- CaSc2S4 (space group Fd-3m), (311) surface: ML-r²SCAN+rVV10 VBM depth below vacuum 5.4 eV
- amorphous Ca57Hf26Zr17 oxide: ML-r²SCAN+rVV10 (remark: a learned potential made the glass) energy of formation from the elements -3.4 eV atom⁻¹
- CuMg2Se2S2 (space group No. 216): ML-DFT-r2SCAN bulk modulus B_0 66 GPa
- glassy Se-Ga-Sb-Te (29 at.% Ga, 14 at.% Sb and 11 at.% Te, balance Se): ML-r²SCAN+D3 (remark: a learned potential made the glass) form. energy -0.4 eV atom⁻¹
- Cs6LaHgSb3P2 (space group No. 109): ML-DFT-HSE06 ΔE_f -0.6 eV atom⁻¹
- ZrPt2In (space group No. 194): ML-DFT-r2SCAN modulus of rigidity 57 GPa
- film of hexagonal Pt2Si3(10-10) on cubic TiN(100): ML-r²SCAN+rVV10 (remark: this method failed a lab check) separation work 1.5 J m-2
- film of B2 TiTc(110) on orthorhombic InS(010), fit 2: ML-r²SCAN+rVV10 (remark: this method failed a lab check) separation work 3.0 J m-2
- ZrSiS contact to 1L ZrNCl: ML-r²SCAN+rVV10 work per unit area to rigidly separate the interface 0.2 J m-2
- CaIn2TiO6 (space group No. 146), hydrogen in an interstitial position: ML-r²SCAN with HSE06 band edges (remark: further charges may be stable) charge-state transition level (0/-) referenced to the VBM 4.2 eV
- film of α-AlAsO4(0001) on rock-salt TbAs(100): ML-r²SCAN+rVV10 (remark: this method failed a lab check) separation work 1.3 J m-2
- Rb12Pt4SO7 (space group No. 58): ML-DFT-r2SCAN high-frequency dielectric constant ε_∞ (r2SCAN) 4.0